Formula, Space group, Method, Plasma frequency [eV]
ScPtGa4, Cmcm, ML-r2SCAN meta-GGA, 4.47
Ru2CuZn, P4mm, ML-r2SCAN meta-GGA, 4.38
Y2Sc2Cr, C2/c, ML-r2SCAN meta-GGA, 1.51
Cu3Si7GePt21, P-1, ML-r2SCAN meta-GGA, 3.27